| crystal | symmetry | case | method | migration barrier [eV] |
|---|---|---|---|---|
| BiScO3 | P2/m | O migration by the vacancy mechanism, charge: -2, path: the easiest | ML-HSE06 on a learned potential's paths | 0.58 |
| barium monosilicide (BaSi) | Cmcm, orthorhombic | Si vacancy diffusion, path: the easiest | ML-r²SCAN on a learned potential's paths | 1.33 |
| Se3GeO8 | I-42m, tetragonal | Se vacancy diffusion, ion charge: 4, path: the easiest | ML-HSE06 on a learned potential's paths | 1.41 |
| dizirconium silicide (Zr2Si) | I4/mcm, tetragonal | Zr vacancy diffusion, path: the easiest | ML-r²SCAN on a learned potential's paths | 1.72 |
| cadmium(II) selenide (CdSe) | P3221, trigonal | Cd vacancy diffusion, ion charge: 2, path: the easiest | ML-r²SCAN+rVV10 on a learned potential's paths | 0.56 |
| BaVAgP2SeS9 | P21/c | Ag migration by the interstitial mechanism, charge: 1, path: the easiest | ML-r²SCAN+rVV10 on a learned potential's paths | 0.36 |
| RbKCuF4 | Cmcm | K migration by the vacancy mechanism, charge: 1, path: the easiest | ML-r²SCAN+U on a learned potential's paths | 0.72 |
| ordered GeTe0.2Se0.8 | Pm, monoclinic | diffusion of interstitial Se, path: the easiest | ML-r²SCAN+rVV10 on a learned potential's paths | 0.42 |